Output of a DFT surrogate for real and hypothetical materials (not calculations):

Q: What does ML-r2SCAN+rVV10 with HSE06 band edges give for a film of Ru(0001) on Bi2O2Te(101) (remark: this method failed a lab check)?
A: The Schottky barrier to the conduction band is -0.59 eV.

Q: What does ML-r2SCAN+rVV10 with HSE06 band edges give for Fm-3m La(100) on Fdd2 Ba3P4(100) (remark: this method failed a lab check)?
A: The Schottky barrier to the conduction band is 0.11 eV.

Q: What does ML-r2SCAN+rVV10 with HSE06 band edges give for a film of Pm(0001) on Y3GaO6(110) (remark: this method failed a lab check; 4f levels left out)?
A: The Schottky barrier to the conduction band is 1.05 eV.

Task: estimate the ML-r2SCAN+rVV10 with HSE06 band edges result for a film of Sr3SnO(111) on hexagonal Si3N4(0001) (remark: this method failed a lab check).
Answer: Schottky barrier to the conduction band 3.81 eV

Task: estimate the ML-r2SCAN+rVV10 with HSE06 band edges result for Cmcm HfGe2(010) on P42/mnm MgTa2O6(100) (remark: this method failed a lab check).
Answer: Schottky barrier to the conduction band 0.43 eV

Q: What does ML-r2SCAN+rVV10 with HSE06 band edges give for P63/mmc NbSe2(0001) on Pmc21 ScAlN2(110) [wurtzite (10-10)] (remark: this method failed a lab check)?
A: The Schottky barrier to the conduction band is 3.49 eV.

Q: What does ML-r2SCAN+rVV10 with HSE06 band edges give for a film of YP(100) on rhombohedral MoS2(0001) (remark: this method failed a lab check)?
A: The Schottky barrier to the conduction band is 0.29 eV.

Q: What does ML-r2SCAN+rVV10 with HSE06 band edges give for a film of MnPt(001) on Ba2ZrO4(001) (remark: this method failed a lab check)?
A: The Schottky barrier to the conduction band is 0.79 eV.